Machine-learning estimates, not calculations

4H-SiC, first-neighbour pair formed by B occupying one C site and substitutional Mg on the Si site / ML-estimated HSE06 (remark: shallow levels aren't counted) / -1/-2 charge-state transition energy above the VBM: 1.76 eV
alpha-Al2O3, Si_Al-Ni_i complex / ML-predicted HSE06 / pair binding energy at total charge -3: 1.98 eV
wurtzite GaN, first-neighbour pair formed by Mn at a site normally held by Ga and substitutional Y on the Ga site / surrogate HSE06 / fixed-charge binding energy for Mn_Ga(+1) + Y_Ga(0) → Mn_Ga–Y_Ga(+1): 0.26 eV
A-type La2O3, I_O substitutional defect adjacent to Sr at a site normally held by La / estimated HSE06 / neutral-state association energy: 4.86 eV
HfO2 in Pca21, interstitial Fe next to interstitial O / ML-predicted HSE06 / complex binding energy, Fe_i(-2) + O_i(-2) → Fe_i–O_i(-4): 0.22 eV
hafnon, HfSiO4, C_O-Cd_Si pair / ML-estimated HSE06 / binding energy (positive if they attract) (C_O(+6) + Cd_Si(-1) → C_O–Cd_Si(+5)): 4.49 eV
monoclinic ZrO2, In_Zr-Nb_Zr pair / ML-estimated HSE06 / binding energy with pair and constituents neutral: 3.5 eV
α-quartz SiO2, Na atom at an interstitial site beside a K atom at an interstitial site / ML-predicted HSE06 / binding energy for all-neutral constituents: 3.65 eV